# Approximate values from a learned model for known or invented materials (not first-principles results)

compound; symmetry; system; method; remark; result
Pd2Cu3Au; P4/mmm, No. 123; -; ML-r2SCAN; -; plasma energy ħω_p 6.27 eV
V2NbMnS8; Pmmm, No. 47; -; ML-r2SCAN+rVV10; -; predicted electronic band gap 0.00 eV
ordered Sr3.5Ca0.5Al2V; Pnma, No. 62; -; ML-r2SCAN; -; Drude plasma frequency calculated with r2SCAN 1.22 eV
bilayer GeTe2; -; -; ML-r2SCAN+rVV10; this method failed a lab check; ideal work of separation 0.334 J/m²
cubic Li2Te(111)/tetragonal InGaP2(112) [zincblende (110)] junction; -; -; ML-r2SCAN+rVV10 with HSE06 band edges; -; valence band lineup (Li2Te measured from InGaP2) -0.20 eV
GeSb4Se6S; P-3m1; -; ML-r2SCAN+rVV10; without LO-TO splitting; top zone-centre optical mode 244 cm-1
crystalline Ru3Zr/Al2O3 gate stack, interfacial oxygen 4.5 nm⁻²; -; -; ML-r2SCAN; a learned potential made the glass; unrelaxed work of separation 2.95 J/m²
ZrPt3/InP(110) interface; -; -; ML-r2SCAN; -; specific interface energy γi 0.81 J/m²
amorphous hafnium niobium tantalum oxide (Hf0.4Nb0.33Ta0.27O2.3); -; -; ML-r2SCAN+rVV10; a learned potential made the glass; density ρ 7.02 g cm⁻³
Gd2PCl2; P-3m1, No. 164; -; ML-r2SCAN+U+rVV10; -; predicted electronic band gap 0.00 eV
Na3PO2S2; Pbca; at 300 K; ML-r2SCAN; -; lattice thermal conductivity κ_pure of isotopically pure material 0.99 W/(m·K)
YTaO4; P21/c; -; ML-r2SCAN; -; average electron effective mass 1.07 m_0
La2P4O13; C2/c, No. 15; missing O atom, in the growth regime where the defect forms most readily; ML-r2SCAN with HSE06 band edges; further charges may be stable; formation energy with the Fermi level at midgap 1.11 eV
tetragonal V3B2(100) with a face-centered cubic Al(100) overlayer; -; -; ML-r2SCAN+rVV10; this method failed a lab check; work of separation W_sep 4.19 J/m²
Li4ZrSe4; I-42m; -; ML-r2SCAN+rVV10; -; hole mass 1.77 m_0
TiO2(001) (brookite type)–Cu3Au(111) interface; -; -; ML-r2SCAN+rVV10; this method failed a lab check; work of separation W_sep 0.90 J/m²
a-B-Bi-N-H (35 at.% Bi, 16 at.% N and 10 at.% H, balance B, ρ = 2.124 g/cm³); -; -; ML-r2SCAN+rVV10; a learned potential made the glass; formation energy relative to the pure elements -0.12 eV per atom
VN/AlSb(001) interface; -; -; ML-r2SCAN; -; specific interface energy γi 0.49 J/m²
cubic BP(100)/monoclinic Bi2Se3O10(11-1) junction; -; -; ML-r2SCAN+rVV10 with HSE06 band edges; -; valence band lineup (BP measured from Bi2Se3O10) 2.69 eV
Al0.9Ta0.1O1.6 on a 4H-SiC substrate; -; -; ML-r2SCAN with hybrid band edges; "a learned potential made the glass; this method failed a lab check"; conduction band offset (CBO, barrier for electrons) 1.10 eV
Ba2(OH)2BrCl; P3m1, No. 156; -; ML-r2SCAN; -; high-frequency dielectric constant 2.85
Sr2PdAuIn4; Amm2, No. 38; -; ML-r2SCAN; -; shear modulus μ 25.8 GPa
CuCd2AlTe4; I-4, No. 82; -; ML-r2SCAN; -; static εr 10.7
Zr2TaN2; Fm-3m; -; ML-r2SCAN; -; heat of formation -1.45 eV per atom
NbTe2I2; P-1, No. 2; -; ML-r2SCAN+rVV10; -; K0 21.4 GPa
In0.25Ga0.75Sb/In0.25Al0.75Sb heterostructure, (001) orientation, at the in-plane lattice constant of InP; -; -; ML-HSE06+SOC; this method failed a lab check; conduction band lineup (In0.25Al0.75Sb measured from In0.25Ga0.75Sb) 0.10 eV
Ga2O3(0001) (corundum type)–Ni(111) interface; -; -; ML-r2SCAN+rVV10; this method failed a lab check; work of separation W_sep 1.48 J/m²
Ba2FeAs2(010) surface; Ibam, No. 72; -; ML-RPBE; -; RPBE ΔE_ads(*N) 0.95 eV
LiBRh4Ga2(10-11) surface; R-3m, No. 166; -; ML-r2SCAN; -; workfunction 3.95 eV
Ti7Fe5P28Ru21N; C2/m, No. 12; -; ML-r2SCAN, quasi-harmonic to first order; -; r2SCAN-calculated average linear thermal expansivity at T = 300 K 6.9 10⁻⁶/K
a-AlSiLaON (28.7 at.% Al, 10.9 at.% Si, 3.9 at.% La, 28.3 at.% O and 28.3 at.% N); -; -; ML-r2SCAN+rVV10; a learned potential made the glass; density ρ 3.50 g cm⁻³
K2PbF6; P-3m1, No. 164; -; ML-r2SCAN; -; hole mass 8.4 m_0